Crystal & Symmetry & Functional & Result \\
\hline
BaNpTiO6 & P-31c & ML-r2SCAN+U shifted to the HSE06 gap & birefringence at long wavelengths 0.19 \\
trigonal Pb$_2$S$_2$Se$_3$Te$_2$ & P-3m1 & ML-r2SCAN+rVV10 & Young's modulus 48 GPa \\
triclinic B$_2$MoO$_6$Sn & P-1 & ML-r2SCAN+U shifted to the HSE06 gap & birefringence at long wavelengths 0.14 \\
WCrNiIr & Pmmm & ML-r2SCAN meta-GGA & interband ε2 (0.5 eV) 45 \\